formula	space group	system	theory	remark	result
Gd2Si2O7	#12	(010) slab, from the bulk band edges	ML-r²SCAN	-	ionisation energy 5.1 eV
CoSnNbO6	P321	at 300 K	ML-r2SCAN+U	-	κ_L (isotopically pure) 11 W/(m K)
Ta0.6Al0.4O2.1/Ga2AsP	-	-	ML-r2SCAN with hybrid band edges	a learned potential made the glass; this method failed a lab check	conduction-edge offset (Ta0.6Al0.4O2.1 minus Ga2AsP) 1.2 eV
interface between Co(0001) and BaO-terminated BaTiO3(001)	-	-	ML-r2SCAN+rVV10 with HSE06 band edges	-	Schottky barrier height for electrons 1.4 eV